Values estimated by a neural network (not simulated directly):

| crystal | space group | theory | conduction-band effective mass along c [mₑ] |
|---|---|---|---|
| In₂ScBiO₆ | Pmn2₁ | ML-r2SCAN meta-GGA | 0.82 |
| Ra2CrAsO6 | I4/m | ML-r²SCAN+U | 0.66 |
| K6Li3GaSb4 | P63/mmc | ML-r²SCAN+rVV10 | 0.60 |
| SrInAlF6 | P312 | ML-r2SCAN meta-GGA | 0.81 |
| InMgLiSrRb₂Cl₁₀ | P-1 | ML-r²SCAN+rVV10 | 0.83 |
| ZnGeCl₄ | Cmcm | ML-r²SCAN+rVV10 | 1.69 |
| Sn₃Tl₉AlO₁₂ | P-3 | ML-r2SCAN meta-GGA | 0.50 |
| Pb₂Li₂O₅ | P-1 | ML-r²SCAN+rVV10 | 0.34 |
| LaSrSi₄N₇ | P6₃mc | ML-r2SCAN meta-GGA | 0.49 |
| VInBr₂F | P4/mmm | ML-r²SCAN+U | 0.37 |
| PtSbSi | Pbca | ML-r2SCAN meta-GGA | 0.46 |
| RbCaNbO4 | Cmcm | ML-r2SCAN meta-GGA | 0.98 |
| Ga₂Zn₈Li₂Se₉S₃ | P-1 | ML-r²SCAN+rVV10 | 0.204 |
| RbTaCl6 | C2/c | ML-r²SCAN+rVV10 | 3.5 |
| Cs₂TiC₂O₆ | R-3m | ML-r2SCAN meta-GGA | 8.3 |
| Ga₂MgSb₂O₇ | R32 | ML-r2SCAN meta-GGA | 2.34 |
| BaLiPS₄ | I4₁/acd | ML-r2SCAN meta-GGA | 0.98 |
| Sr₂RbAsI₂ | P6₃/mmc | ML-r2SCAN meta-GGA | 0.53 |
| PuLi₂Br₆ | P-31c | ML-r²SCAN+rVV10 | 22.8 |
| MnTl₄Cl₆ | P4/mnc | ML-r²SCAN+U+rVV10 | 0.53 |
| C₄H₈N₂O₆U | C2/c | ML-r²SCAN+rVV10 | 21.7 |
| La₂SiO₅ | I4₁/amd | ML-r2SCAN meta-GGA | 1.08 |
| PtBa₃Mg₃O₈ | R-3m | ML-r²SCAN+U | 1.57 |
| PbAgSCl | P4/nmm | ML-r2SCAN meta-GGA | 1.37 |
| V₃SBr₄Cl₃ | Cm | ML-r²SCAN+U+rVV10 | 9.2 |
| C17H14Cl2O4 | P-1 | ML-r²SCAN+rVV10 | 6.5 |
| TiLa₂Te₅ | Pnma | ML-r²SCAN+rVV10 | 1.90 |
| PbAl₁₄Ba₂₁O₄₃ | P31m | ML-r²SCAN+U | 0.93 |
| Gd₅La₃O₁₂ | I2₁2₁2₁ | ML-r2SCAN meta-GGA | 0.68 |
| SnRbCsF₆ | P312 | ML-r2SCAN meta-GGA | 0.71 |
| CoPO₄ | Pnma | ML-r2SCAN meta-GGA | 14.7 |
| Hg₈H₁₄I₂N₂ | Cmce | ML-r²SCAN+rVV10 | 0.45 |